Rough figures, taken from calculations and perturbed at random

With approximate HSE, we obtain for O$_{\mathrm{i}}$-Ge$_{\mathrm{Si}}$ in 4H-SiC a binding energy of the complex (positive if bound) for Ge$_{\mathrm{Si}}^{×}$ + O$_{\mathrm{i}}^{×}$ → (Ge$_{\mathrm{Si}}$-O$_{\mathrm{i}}$)$^{×}$ of 0 eV. Calculations on Ge on Ga's site next to Mg on Ga's site in wurtzite GaN [P63mc] with approximate HSE yield a binding energy of the complex (positive if bound) for neutral defects of 3.72 eV. Calculations on Be on Al's site next to Ca on Al's site in wurtzite AlN [P63mc] with approximate HSE yield a binding energy of the complex (positive if bound) for Be$_{\mathrm{Al}}$′ + Ca$_{\mathrm{Al}}$′ → (Be$_{\mathrm{Al}}$-Ca$_{\mathrm{Al}}$)′′ of -0.37 eV. With approximate HSE, we obtain for Va$_{\mathrm{O}}$-B$_{\mathrm{Si}}$ in hafnon (HfSiO$_{4}$) (remark: B_Si–v_O(-5) has rearranged away from the named sites; some electrons of B_Si–v_O(-5) may be the host's own; B_Si–v_O(-5) may not be converged; some electrons of v_O(-3) may be the host's own) a binding energy of the complex (positive if bound) for E$_{F}$ at the CBM of -1.43 eV. Calculations on N$_{\mathrm{O}}$-Al$_{\mathrm{In}}$ in cubic In$_{2}$O$_{3}$ with approximate HSE (remark: the host may rearrange around Al_In–N_O(+5); Al_In–N_O(+5) may not be converged; the host may rearrange around Al_In–N_O(+4)) yield a (4+/5+) thermodynamic transition level below the conduction band edge of 2.22 eV. Calculations on Hf on Y's site next to Si on Y's site in cubic Y2O3 [Ia-3] with approximate HSE yield a binding energy of the complex (positive if bound) for Hf$_{\mathrm{Y}}^{×}$ + Si$_{\mathrm{Y}}$′ → (Hf$_{\mathrm{Y}}$-Si$_{\mathrm{Y}}$)′ of 0.58 eV. With approximate HSE, we obtain for Si on Ga's site next to a vacancy of O in β-Ga2O3 [C2/m] (remark: Si_Ga–v_O(+3) has rearranged away from the named sites) a (+/3+) thermodynamic transition level above the valence band edge of 2.89 eV. With approximate r²SCAN, we obtain for interstitial vanadium diffusion in monoclinic HfO$_{2}$ (2+ charge state, unpaired electrons: 3) a migration energy (E$_{m}$) parallel to [1 0 1] of 2.5 eV. With approximate HSE, we obtain for Va$_{\mathrm{La}}$-F$_{\mathrm{O}}$ in hexagonal La$_{2}$O$_{3}$ [P$\bar{3}$m1] (remark: F_O–v_La can rearrange into a lower defect) a (4−/3−) thermodynamic transition level below the conduction band edge of -0.27 eV. With approximate r²SCAN, we obtain for interstitial manganese (Mn$_{\mathrm{i}}$) diffusion in rhombohedral LaAlO$_{3}$ (neutral charge state, unpaired electrons: 1) a migration energy (E$_{m}$) parallel to [1 2 $\bar{1}$] of 2.63 eV. With approximate r²SCAN, we obtain for interstitial tin (Sn$_{\mathrm{i}}$) diffusion in rocksalt MgO (4+ charge state) a migration barrier for 3D percolation of 3.58 eV. Calculations on Va$_{\mathrm{O}}$-Si$_{\mathrm{Zn}}$ in wurtzite ZnO with approximate HSE (remark: Si_Zn–v_O(+4) may not be converged) yield a (2+/4+) thermodynamic transition level below the conduction band edge of 0.81 eV.